Learned estimates of DFT results for known or invented materials:

[ML-r2SCAN+rVV10 with HSE06 band edges] Zr₂Si(001) [I4/mcm] contact on LiBr(100) [Fm3̄m], lattice match 2 (remark: this method failed a lab check): electron barrier = 1.60 eV
[ML-r2SCAN+rVV10 with HSE06 band edges] Pd₂₀Te₇(011̄2) [R3̄] contact on CdS(100) [F4̄3m] (remark: this method failed a lab check): electron barrier = 0.55 eV
[ML-r2SCAN+rVV10 with HSE06 band edges] Nb₃Au(100) [Pm3̄n] contact on TiO₂(112) [I4₁/amd] (remark: this method failed a lab check): electron barrier = 0.18 eV
[ML-r2SCAN+rVV10 with HSE06 band edges] CoSn₂(110) [I4/mcm] contact on Na₃As(101̄0) [P6₃/mmc] (remark: this method failed a lab check): electron barrier = 0.00 eV
[ML-r2SCAN+rVV10 with HSE06 band edges] K(111) [Im3̄m] contact on KLaTe₂(101̄4) [R3̄m] (remark: this method failed a lab check): electron barrier = 0.09 eV
[ML-r2SCAN+rVV10 with HSE06 band edges] Im-3m Cr(100) on P-3m1 MgI2(0001) (remark: this method failed a lab check): electron barrier = 0.51 eV
[ML-r2SCAN+rVV10 with HSE06 band edges] NbRu(101) [P4/mmm] contact on BeF₂(101̄0) [P3₁21] (remark: this method failed a lab check): electron barrier = 3.64 eV
[ML-r2SCAN+rVV10 with HSE06 band edges] Pm-3m TbMg(100) on Fm-3m BaS(100) (remark: this method failed a lab check; 4f levels left out): electron barrier = 0.07 eV
[ML-r2SCAN+rVV10 with HSE06 band edges] Pt₂Si(100) [I4/mmm] contact on B₆As(011̄2) [R3̄m] (remark: this method failed a lab check): electron barrier = 1.65 eV
[ML-r2SCAN+rVV10 with HSE06 band edges] Im-3m Fe(110) on Fm-3m MgO(100) (remark: this method failed a lab check): electron barrier = 3.20 eV
[ML-r2SCAN+rVV10 with HSE06 band edges] IrSi(011) [Pnma] contact on AlN(112̄0) [P6₃mc] (remark: this method failed a lab check): electron barrier = 2.71 eV
[ML-r2SCAN+rVV10 with HSE06 band edges] Im-3m Na(100) on Fd-3m MgAl2O4(100) (remark: this method failed a lab check): electron barrier = 2.30 eV
[ML-r2SCAN+rVV10 with HSE06 band edges] Pm-3n Nb3Ge(111) on P63/mmc SrCuAs(11-20) (remark: this method failed a lab check): electron barrier = 0.42 eV
[ML-r2SCAN+rVV10 with HSE06 band edges] Pt(110) [Fm3̄m] contact on InGaZnO₄(112̄0) [R3m] (remark: this method failed a lab check): electron barrier = 0.61 eV
[ML-r2SCAN+rVV10 with HSE06 band edges] Ru(101̄1) [P6₃/mmc] contact on CsBr(110) [Pm3̄m] (remark: this method failed a lab check): electron barrier = 2.00 eV
[ML-r2SCAN+rVV10 with HSE06 band edges] Ta₂C(011̄1) [P3̄m1] contact on Pr₂O₃(110) [Ia3̄] (remark: this method failed a lab check; 4f levels left out): electron barrier = 1.10 eV